These calculated values have been blurred a little, so none is exact.

The band offset CBM(film) − CBM(substrate) that approximate r2SCAN+rVV10 with HSE06 band edges assigns to a TlAlF₄(001)/SnO(001) stack is 1.94 eV.
This section concerns a RbLuSe₂(101̄1)/ScAlN₂(010) [wurtzite (10-10)] stack, whose band offset CBM(film) − CBM(substrate) in approximate r2SCAN+rVV10 with HSE06 band edges is -2.94 eV.
For reference, the approximate r2SCAN+rVV10 with HSE06 band edges band offset CBM(film) − CBM(substrate) for a GeS(100)/Mg₃BN₃(101̄2) stack is about -0.2 eV.
We consider an AlInN₂(100) [wurtzite (11-20)]/Li₂Te(111) stack, for which the approximate r2SCAN+rVV10 with HSE06 band edges band offset CBM(film) − CBM(substrate) is -0.87 eV.
With approximate r2SCAN+rVV10 with HSE06 band edges, the band offset CBM(film) − CBM(substrate) for a V₂MoO₈(010)/GaP(110) stack is -1.3 eV.
Applied to an Y₂SiO₅(101̄)/HfSiO₄(100) stack, approximate r2SCAN+rVV10 with HSE06 band edges gives the band offset CBM(film) − CBM(substrate) as -0.53 eV.
The band offset CBM(film) − CBM(substrate) for an AlGaN₂(100) [wurtzite (11-20)]/trigonal Si₃N₄(101̄0) stack, according to approximate r2SCAN+rVV10 with HSE06 band edges, is -2.24 eV.
The approximate r2SCAN+rVV10 with HSE06 band edges result for the band offset CBM(film) − CBM(substrate) of a TiO₂(100) (P4₂/mnm)/RbCl(100) stack is -3.45 eV.
Question: For a SiS₂(110)/Ba₂ZrO₄(110) stack, what is the band offset CBM(film) − CBM(substrate) in approximate r2SCAN+rVV10 with HSE06 band edges? Answer: about -1.6 eV.
